Si(001) covered by CaSn3
functional: ML-r2SCAN with HSE06 band edges
remark: this method failed a lab check
Schottky barrier to the conduction band: 0.3 eV

α-Al(110)/cubic MgPd(111) junction, fit 2
functional: ML-r2SCAN+rVV10
remark: this method failed a lab check
interface separation energy: 3.1 J/m2